These calculated values have been blurred a little, so none is exact.

The VBM of Ge relative to Si0.75Ge0.25 for the Ge/Si1−xGex (x = 0.25) heterojunction grown on Si0.75Ge0.25(001), according to approximate HSE06+SOC, is 0.76 eV.
Approximate dielectric-dependent hybrid+SOC VBM of PbHfO3 relative to Sr0.5Pb0.5ZrO3 for the PbHfO3/SrxPb1−xZrO3 (x = 0.5) heterojunction grown on PbHfO3(001): about 0.13 eV.
At the approximate HSE06+SOC level, the VBM of Zn0.875Mg0.125Se0.9375Te0.0625 relative to GaAs0.75P0.125Sb0.125 for Zn0.875Mg0.125Se0.9375Te0.0625/GaAs0.75P0.125Sb0.125 on Ge(110) is -1.3 eV.
Method: approximate HSE06+SOC; property: VBM of In0.125Ga0.875Sb relative to InAs; structure: the InxGa1−xSb (x = 0.125)/InAs heterojunction grown on GaSb(001); value: about 0.64 eV.
Density functional theory with approximate HSE06+SOC puts the VBM of Cd0.125Mg0.875S relative to ZnSe for the CdxMg1−xS (x = 0.125)/ZnSe heterojunction grown on GaAs(110) at -1.60 eV.
Note that the approximate dielectric-dependent hybrid+SOC VBM of β-Al0.75In0.5Ga0.75O3 relative to β-Al0.5Ga1.5O3 for the β-Al0.75In0.5Ga0.75O3/β-(AlxGa1−x)2O3 (x = 0.25) heterojunction grown on β-Ga2O3(010) (remark: this method failed a lab check: barrier for holes) is -0.13 eV.
Entry for Al0.0625Ga0.9375As/In0.625Al0.375P on GaAs(110): approximate HSE06+SOC VBM of Al0.0625Ga0.9375As relative to In0.625Al0.375P = about 0.5 eV.
Method: approximate dielectric-dependent hybrid+SOC; property: VBM of Ba0.5Pb0.5SnO3 relative to LaLuO3; structure: the BaxPb1−xSnO3 (x = 0.5)/LaLuO3 heterojunction grown on Ba0.5Pb0.5SnO3(001); value: about -0.5 eV.
The approximate dielectric-dependent hybrid+SOC result for the VBM of SrHfO3 relative to BiScO3 of the SrHfO3/BiScO3 heterojunction grown on KNbO3(001) is about -1.42 eV.
Our approximate HSE06+SOC estimate of the VBM of Si0.59375Ge0.40625 relative to Si0.8125Ge0.1875 for the Si1−xGex (x = 0.40625)/Si1−xGex (x = 0.1875) heterojunction grown on Si0.5Ge0.5(001) is 0.07 eV.
The VBM of Si0.875Ge0.125 relative to Si0.46875Ge0.53125 for the Si1−xGex (x = 0.125)/Si1−xGex (x = 0.53125) heterojunction grown on Si0.84375Ge0.15625(110), according to approximate HSE06+SOC, is -0.33 eV.
